a-Ni52B48 / ML-DFT (r2SCAN) (remark: a learned potential made the glass) / density: 7.15 g/cm3
amorphous Ge22Si23Te55 / ML-r2SCAN+D3 (remark: a learned potential made the glass) / energy of formation: 0.06 eV/atom